Rough figures, taken from calculations and perturbed at random.

Going by approximate r2SCAN, the upper-bound estimate of the three-dimensional migration energy barrier for hydrogen diffusing interstitially in C54 titanium disilicide should be about 0.4 eV.
The predicted upper-bound estimate of the three-dimensional migration energy barrier for zirconium diffusing interstitially in wurtzite aluminum nitride (q = +2), using approximate r2SCAN, is about 2.63 eV.
The approximate r2SCAN data give the upper-bound migration barrier for 2D percolation within the (2 0 -1) plane for Br migration by the interstitial mechanism in Al2O3 (C2/m, θ-phase, charge -1) (remark: In r2SCAN a form with the displaced host atom further from the guest, or the host further rearranged, lies up to 0.5 eV below the lowest compact form) as about 3.42 eV.
We consider silver diffusing interstitially in α-quartz silica (q = 0, unpaired electrons: 1) (remark: The lowest form's or the saddle's largest moves, in the smaller cell and then in HSE06, add up to over 0.8 Å, so HSE06's value is less sure), for which the approximate r2SCAN upper-bound estimate of the three-dimensional migration energy barrier is 0.5 eV.
The approximate r2SCAN data give the upper-bound estimate of the three-dimensional migration energy barrier for antimony diffusing interstitially in rutile tin dioxide (q = +3) as about 1.8 eV.
If approximate r2SCAN is used for copper diffusing interstitially in orthorhombic yttrium fluoride (q = +1), the resulting upper-bound estimate of the three-dimensional migration energy barrier is 1.29 eV.
Result for silver diffusing interstitially in ordered crystalline IGZO (q = +1), approximate r2SCAN level, upper-bound estimate of the three-dimensional migration energy barrier: about 2.70 eV.
